Estimates, from a fitted model

# ML-estimated a lattice parameter [Å]; ML-estimated Debye temperature [K]; ML-estimated average volume per atom [Å³]
I-4 TaBr4F 9.50 120 29
Si2BiPd2 (I4/mmm, #139) 4.294 230 17.6
Co2(SO3)3 (P63/m, #176) 7.92 370 12.7
GdNi10Mo2 (I4/mmm, #139) 5.787 390 12.7
P4/mmm EuAl4Si2Pt 4.211 360 18.7
NiCa2HC3 (P4/mbm, #127) 6.64 440 13.5
I41/a Al3BCaN4 6.87 750 11.3
R-3c Sr3In0.46Co1.54O6 6.261 370 13.8
RbTaCl3 (Pm-3m, #221) 6.57 180 26
Sr2NiAg2S2O2 (I4/mmm, #139) 3.981 240 17.0
Ia-3d Sr3P2Si3O12 10.12 490 13.1
B0.95O0.05 (R-3m, #166) 6.054 1300 7.4
Cu2ZnSn0.76Si0.24Se4 (I-42m, #121) 5.667 250 23
Gd26Ga9Os8 (P4/mbm, #127) 10.55 200 25
LuMn2Al20 (Fd-3m, #227) 12.98 470 16.3
LaFe4Co (P6/mmm, #191) 5.825 300 15.4